# A fitted model's guesses for possibly hypothetical materials

We ran ML-r2SCAN on SrHg2Sn2 (C2/m, monoclinic) and found that its elastic stiffness C12 is 34 GPa.
We ran ML-r2SCAN on Cu5O9 (C2/m, monoclinic) and found that its magnetisation μ_0M is 0.024 T.
We ran ML-r2SCAN on La2Zn4InAl3 (P-4m2) and found that its N(E_F) is 0.295 per eV per atom.
When TaNi6Ag5 (Cmmm, orthorhombic) is calculated with ML-r2SCAN, the interconnect figure of merit ρλ is 15.5 ×10⁻¹⁶ Ω m².
We ran ML-HSE06 on Tl2PaF7 (C2/c, monoclinic) and found that its estimated SOC-corrected band gap is 4.32 eV.
We ran ML-r2SCAN+rVV10 on Ca3SbAs (R32) (at 300 K) and found that its four-phonon percentage of the total scattering rate of heat-carrying phonons is 10.5.
We ran ML-PBEsol on In5SiAs3 (P6_3/mcm, hexagonal) and found that its volume per atom is 23.5 Å³/atom.
When Ti2IrCo (Cmmm) is calculated with ML-r2SCAN, the worst-axis resistivity scaling figure of merit ρ_0 × λ is 17.5 ×10⁻¹⁶ Ω m².